# Machine-learning estimates for known or invented materials (not calculations)

Compound  Space group  Case  Method  Result
NaTbF4  P2_1/c  -  ML-r²SCAN  κ_L (avg., isotopically pure, 300 K, r2SCAN-BTE) 1.90 W m-1 K-1
Li3WO3(PO4)  C2/m  T = 300 K  ML-r²SCAN  isotopically pure lattice thermal conductivity 2.41 W m-1 K-1
Li2CdSnTe4  Pmn2_1  -  ML-r2SCAN+rVV10  κ_L (avg., isotopically pure, 300 K, r2SCAN-BTE) 2.52 W m-1 K-1
bismuth vanadate (BiVO4)  I4_1/a  T = 300 K  ML-r²SCAN  isotopically pure lattice thermal conductivity 1.71 W m-1 K-1
tin monoxide (SnO)  Pbcm  T = 300 K  ML-r2SCAN+rVV10  isotopically pure lattice thermal conductivity 6.5 W m-1 K-1
Cu3O2(O2)  P-4  T = 300 K  ML-r2SCAN+U  isotopically pure lattice thermal conductivity 25.2 W m-1 K-1
NaPt2S3  P-3m1  T = 300 K  ML-r²SCAN  isotopically pure lattice thermal conductivity 3.7 W m-1 K-1
AlTa7O19  C2  temperature: 300  ML-r²SCAN  κ_L (avg., isotopically pure, 300 K, r2SCAN-BTE) 3.4 W m-1 K-1
BeSnN2  I-42d  temperature: 300  ML-r²SCAN  κ_L (avg., isotopically pure, 300 K, r2SCAN-BTE) 30.8 W m-1 K-1
Cd2SeS  Pmc2_1  temperature: 300  ML-r²SCAN  κ_L (avg., isotopically pure, 300 K, r2SCAN-BTE) 7.1 W m-1 K-1
Bi3ScS6  R3  -  ML-r²SCAN  κ_L (avg., isotopically pure, 300 K, r2SCAN-BTE) 1.40 W m-1 K-1
CuBi3S5  C2/c  T = 300 K  ML-r²SCAN  isotopically pure lattice thermal conductivity 0.94 W m-1 K-1
KNa3RuO5  C2/m  T = 300 K  ML-r²SCAN  isotopically pure lattice thermal conductivity 1.77 W m-1 K-1
KNdS2  R-3m  T = 300 K  ML-r2SCAN+rVV10  isotopically pure lattice thermal conductivity 4.6 W m-1 K-1
Li2Sr2Al(PO4)3  Pmn2_1  T = 300 K  ML-r²SCAN  isotopically pure lattice thermal conductivity 1.70 W m-1 K-1
Li2InBSe4  C2  -  ML-r2SCAN+rVV10  κ_L (avg., isotopically pure, 300 K, r2SCAN-BTE) 4.1 W m-1 K-1